- CsAgHgSe2 in Cmme: ML-r2SCAN+rVV10 and HSE06 electronic permittivity 5.36
- monoclinic lithium manganese sulfate: ML-r2SCAN+U and HSE06 electronic permittivity 2.41